{"compound": "MgHf4Te8", "space_group": "Pmmm", "method": "ML-r²SCAN+rVV10", "ΔEf [eV atom⁻¹]": -0.90}
{"compound": "Ba3Sr4O7", "space_group": "R-3m", "method": "ML-r²SCAN+rVV10", "ΔEf [eV atom⁻¹]": -2.95}
{"compound": "In2Ba3F8", "space_group": "C2/c", "method": "ML-r²SCAN+rVV10", "ΔEf [eV atom⁻¹]": -3.43}
{"compound": "Li2NbCuAl4O12", "space_group": "Immm", "method": "ML-HSE06", "ΔEf [eV atom⁻¹]": -2.39}
{"compound": "MoWC2", "space_group": "P-6m2", "method": "ML-r2SCAN", "ΔEf [eV atom⁻¹]": -0.13}
{"compound": "Sr2Pt2Fe3", "space_group": "C2/m", "method": "ML-r²SCAN+rVV10", "ΔEf [eV atom⁻¹]": -0.28}
{"compound": "Sr4HfZr3O12", "space_group": "P-1", "method": "ML-r2SCAN", "ΔEf [eV atom⁻¹]": -3.63}
{"compound": "TiHf3N", "space_group": "Pmn2_1", "method": "ML-r2SCAN", "ΔEf [eV atom⁻¹]": -0.81}